ML estimates for materials that may not exist.

Calculations on MgAu(111) on a HfSe2(0001) substrate with ML-r2SCAN+rVV10 with HSE06 band edges (remark: this method failed a lab check) yield an E_c − E_F at the interface of 0.17 eV.
With ML-r2SCAN+rVV10 with HSE06 band edges, we obtain for TaN(10-11) (P-62m) on a RbLaS2(0001) substrate (remark: this method failed a lab check) an E_c − E_F at the interface of 2.97 eV.
Calculations on Zr(0001) on a PbClF(001) substrate with ML-r2SCAN+rVV10 with HSE06 band edges (remark: this method failed a lab check) yield an E_c − E_F at the interface of 1.01 eV.
With ML-r2SCAN+rVV10 with HSE06 band edges, we obtain for MgAu(100) on a ScAlN2(010) [wurtzite (10-10)] substrate (remark: this method failed a lab check) an E_c − E_F at the interface of 2.11 eV.
Calculations on ThP(100) on a SnS2(0001) substrate with ML-r2SCAN+rVV10 with HSE06 band edges (remark: this method failed a lab check) yield an E_c − E_F at the interface of 0.36 eV.
With ML-r2SCAN+rVV10 with HSE06 band edges, we obtain for TiW(110) [bcc (110)] on an AlF3(01-12) substrate (remark: this method failed a lab check) an E_c − E_F at the interface of 3.23 eV.
With ML-r2SCAN+rVV10 with HSE06 band edges, we obtain for hexagonal C(0001) on an ilmenite-type CaSnO3(0001) substrate (remark: this method failed a lab check) an E_c − E_F at the interface of 3.48 eV.
Calculations on Fm-3m Ir(111) on R-3m LiCoO2(0001), fit 2 with ML-r2SCAN+rVV10 with HSE06 band edges (remark: this method failed a lab check) yield an E_c − E_F at the interface of 2.59 eV.
Calculations on ZrB2(10-11) on a Zr3GeO8(001) substrate with ML-r2SCAN+rVV10 with HSE06 band edges (remark: this method failed a lab check) yield an E_c − E_F at the interface of 1.58 eV.
With ML-r2SCAN+rVV10 with HSE06 band edges, we obtain for Cr(111) on a Zn2V2O7(110) substrate (remark: this method failed a lab check) an E_c − E_F at the interface of 0.33 eV.
With ML-r2SCAN+rVV10 with HSE06 band edges, we obtain for Pt(111) on a WO3(001) substrate (remark: this method failed a lab check) an E_c − E_F at the interface of -0.41 eV.
With ML-r2SCAN+rVV10 with HSE06 band edges, we obtain for Zr5Al3C(0001) on a Cs2SnCl6(111) substrate (remark: this method failed a lab check) an E_c − E_F at the interface of -0.05 eV.
Calculations on Nb2GaC(0001) on a BeO(10-10) substrate with ML-r2SCAN+rVV10 with HSE06 band edges (remark: this method failed a lab check) yield an E_c − E_F at the interface of 4.74 eV.
Calculations on P4/nmm ZrSiS(001) on I4/mmm Ba2ZrO4(001) with ML-r2SCAN+rVV10 with HSE06 band edges (remark: this method failed a lab check) yield an E_c − E_F at the interface of 3.69 eV.
Calculations on MgPd(111) on a rhombohedral Ga2O3(0001) substrate with ML-r2SCAN+rVV10 with HSE06 band edges (remark: this method failed a lab check) yield an E_c − E_F at the interface of 0.79 eV.
Calculations on Cu6Sn5(100) on a CuGaO2(01-12) substrate with ML-r2SCAN+rVV10 with HSE06 band edges (remark: this method failed a lab check) yield an E_c − E_F at the interface of 0.83 eV.
With ML-r2SCAN+rVV10 with HSE06 band edges, we obtain for Ag(111) on a BPO4(100) substrate (remark: this method failed a lab check) an E_c − E_F at the interface of 1.69 eV.
Calculations on Ti(0001) on a hexagonal MoS2(0001) substrate with ML-r2SCAN+rVV10 with HSE06 band edges (remark: this method failed a lab check) yield an E_c − E_F at the interface of 0.69 eV.
With ML-r2SCAN+rVV10 with HSE06 band edges, we obtain for P6/mmm ThNi2(0001) on F-43m SiGe(110) (remark: this method failed a lab check) an E_c − E_F at the interface of 0.73 eV.
With ML-r2SCAN+rVV10 with HSE06 band edges, we obtain for Fm-3m NbN(100) on Fm-3m KBr(100), fit 2 (remark: this method failed a lab check) an E_c − E_F at the interface of 1.13 eV.
With ML-r2SCAN+rVV10 with HSE06 band edges, we obtain for Pd4Se(100) on a Sr2ZnN2(001) substrate, fit 3 (remark: this method failed a lab check) an E_c − E_F at the interface of 1.05 eV.
Calculations on Ta(100) on a ScF3(100) substrate with ML-r2SCAN+rVV10 with HSE06 band edges (remark: this method failed a lab check) yield an E_c − E_F at the interface of 1.69 eV.
With ML-r2SCAN+rVV10 with HSE06 band edges, we obtain for Ni3N(0001) on a trigonal GeO2(10-11) substrate (remark: this method failed a lab check) an E_c − E_F at the interface of 1.14 eV.
Calculations on NiSi(001) on a CdBr2(0001) [4H polytype] substrate with ML-r2SCAN+rVV10 with HSE06 band edges (remark: this method failed a lab check) yield an E_c − E_F at the interface of 0.23 eV.